* Co₂AlSi₂ (0001)/BAs (111)B stack: ML-r2SCAN+rVV10 (remark: this method failed a lab check) work per unit area to separate the interface into two free surfaces 2.14 J m-2
* I-42m Cu2CdSiTe4(001) on F-43m InP(110), fit 3: ML-r2SCAN+rVV10 with HSE06 band edges VBO (Cu₂CdSiTe₄ − InP) 0.72 eV
* CaF₂ (110) on top of ScTaO₄ (110): ML-r2SCAN+rVV10 with HSE06 band edges VBO (CaF₂ − ScTaO₄) -2.35 eV
* a-As₂₈Te₂₄Ge₁₇Se₃₁: ML-r2SCAN+D3 (remark: a learned potential made the glass) formation energy 0.00 eV/atom
* monoclinic K₃RbB₄H₁₆ (No. 15): ML-r²SCAN electronic dielectric constant 2.25
* a-Hf₀.₇₄Mg₀.₂₆O₀.₇₆₄N₀.₆₅₁: ML-r2SCAN+rVV10 (remark: a learned potential made the glass) formation energy -2.62 eV/atom
* orthorhombic scandium silver antimonide Sc₁₂Ag₅Sb (No. 71): ML-r²SCAN modulus of rigidity 35.0 GPa
* GaAl3N4 (Pm), N vacancy, in the growth that favours it most: ML-r2SCAN with HSE06 band edges (remark: further charges may be stable) E_form (E_F at midgap) 2.94 eV
* rhombohedral barium vanadium fluoride BaVF₆ (No. 166): ML-r²SCAN (remark: without LO-TO splitting) maximum zone-center phonon frequency (no LO-TO splitting) 634 cm^-1
* Fe₅₀Ni₅₀ metallic glass: ML-r²SCAN (remark: a learned potential made the glass) formation energy 0.04 eV/atom
* β-(AlₓGa₁₋ₓ)₂O₃ (x = 0.375)/β-(AlₓIn₁₋ₓ)₂O₃ (x = 0.75) interface on a (−201) β-AlIn₀.₂₅Ga₀.₇₅O₃ substrate: an ML model of a dielectric-dependent hybrid+SOC (remark: this method failed a lab check) VBO (β-Al₀.₇₅Ga₁.₂₅O₃ − β-Al₁.₅In₀.₅O₃) -0.08 eV
* orthorhombic Ba₈Mn₂H₇N₉ (No. 62): ML-r²SCAN clamped-ion permittivity ε_∞ computed with the r2SCAN functional 5.69